Output of a DFT surrogate for materials that may not exist (not simulated directly).

ML-hybrid DFT (HSE06) gives Ca2CoNbO6 (Fm-3m) a refractive index (RI) of 2.23.
ML-HSE06, on the structure from r2SCAN+U, of the electrons alone, at long wavelengths predicts that LaGdS3 (P2_1/c) has a refractive index (RI) of 2.54.
ML-hybrid DFT (HSE06) predicts that Tl4As2OsO10 (C2/m) has a refractive index (RI) of 2.14.
ML-hybrid DFT (HSE06) predicts that titanium(IV) nitrate (P2_1/c) has a refractive index (RI) of 1.630.
ML-hybrid DFT (HSE06) gives TlYbBr3 (Pnma) a refractive index (RI) of 1.94.
ML-hybrid DFT (HSE06) predicts that C2H12F6Cl2O6P2W2 (P-1) has a refractive index (RI) of 1.578.
ML-r2SCAN, of the electrons alone, at long wavelengths gives Ag2ZnSeS (P3m1) a refractive index (RI) of 2.83.
ML-DFT (r2SCAN) gives Y6HfZr2S6N6 (I-42m) a refractive index (RI) of 2.73.
ML-hybrid DFT (HSE06) gives Sr2BTaO6 (I4/m) a refractive index (RI) of 1.94.
ML-PBE0, of the electrons alone, at long wavelengths gives Li3Sr2TaO6 (C2/m) a refractive index (RI) of 1.80.
ML-hybrid DFT (HSE06) predicts that CdGaNbO5 (C2/c) has a refractive index (RI) of 2.06.
ML-HSE06, of the electrons alone, at long wavelengths gives La3Al2Bi3O12 (R-3) a refractive index (RI) of 2.22.
ML-hybrid DFT (HSE06) gives Sr5Cr3O12F (P21) a refractive index (RI) of 1.79.
ML-hybrid DFT (HSE06) predicts that RbBiO2 (C2/c) has a refractive index (RI) of 1.89.
ML-hybrid DFT (HSE06) predicts that Li4WS12 (C2/m) has a refractive index (RI) of 2.32.
ML-hybrid DFT (HSE06) predicts that Ra2Ga2O5 (C2/m) has a refractive index (RI) of 1.83.